Output of a DFT surrogate for known or invented materials (not calculations):

[ML-r2SCAN and r2SCAN+rVV10] rhombohedral CaSb₂Te₄ (#166): highest longitudinal-optic (LO) polar mode frequency = 218 cm^-1
[ML-r²SCAN] orthorhombic MgSiB₃P₅ (#74): vibrational Helmholtz free energy at 100 K = 75.9 meV atom⁻¹
[ML-r2SCAN + spin-orbit coupling] monoclinic Ca₄GdTlAs₂SeO₂ (#5): magnitude of the valence-band spin splitting = 3.02 meV
[ML-r2SCAN + spin-orbit coupling] monoclinic Ca₆Bi₂AsP (#14): bandgap (r2SCAN, SOC included) = 1.01 eV
[ML-r2SCAN+rVV10] trigonal MgMn₇In₃Au₁₄ (#156): wavelength of the dip in R(λ) = 490 nm
[ML-r²SCAN] tetragonal Sm₃Dy₂Co₅Sb₁₀ (#129): single-crystal elastic constant C66 = 55.6 GPa
[ML-r²SCAN] monoclinic Na₂Ca₃Ti₃O₁₀ (#15), at T = 300 K: percentage contribution of four-phonon processes to the scattering of heat-carrying phonons = 11.9
[ML-r²SCAN] Y2TiGaC (P4/mmm): single-crystal elastic constant C33 = 246 GPa
[ML-r²SCAN] hexagonal Nb₅Pt₃O (#193): Fermi velocity vF (rms) = 2.47 ×10⁵ m/s
[ML-r2SCAN+rVV10 shifted to the HSE06 gap] trigonal RbMgIrI₆ (#149): ordinary refractive index at 589 nm = 2.21
[ML-r2SCAN+U shifted to the HSE06 gap] monoclinic KGeWO₅ (#15): predicted absorption onset energy minus bandgap = 0.197 eV
[ML-r2SCAN+U] rhombohedral Fe₂CrVO₆ (#146): frequency of the highest longitudinal optical (LO) mode at the Γ point = 674 cm^-1
[ML-r²SCAN] Ca3Ag3InP2 (P-62m): ⟨ε2^inter⟩ (800–2500 nm) = 9.5
[ML-r²SCAN] trigonal LiWSbO₆ (#163), at T = 300 K: coherence contribution to lattice thermal conductivity in percent = 11.9
[ML-r²SCAN] Sc2Mn2O (R-3m): single-crystal elastic constant C11 = 187 GPa
[ML-r²SCAN] monoclinic Si₁₈H₁₇ClFNOS (#4): r2SCAN band gap without spin-orbit coupling = 2.48 eV
[ML-r2SCAN+rVV10] Ga₀.₅Zn₀.₃₆Sn₀.₁₄O₁.₃₉ glass (remark: a learned potential made the glass): mean number of nearest neighbours around a cation = 4.64
[ML-r2SCAN shifted to the HSE06 gap] Cd2ZnBeS4 (Pc): E_onset (direct absorption, α = 10/μm) = 4.26 eV
[ML-r²SCAN] orthorhombic Sr₃MgGa₄ (#59): reflectance at 650 nm = 55.4 %
[ML-r²SCAN] Mg4ZnTe5 (P3m1): zero-point energy = 28.1 meV atom⁻¹
[ML-r²SCAN] orthorhombic Ta₅Cr₆Ga (#71): T_vis of a 10 nm film = 17.0 %
[ML-r²SCAN] monoclinic Zr₃Pd₄P₄ (#6): crystal binding energy relative to isolated atoms = 5.36 eV atom⁻¹
[ML-r²SCAN] orthorhombic ZrMoAl (#38): longitudinal sound velocity = 6.06 km s⁻¹
[ML-r²SCAN] cubic RbGa₂AsO₅ (#195): electron polaron effective mass = 2.42 m₀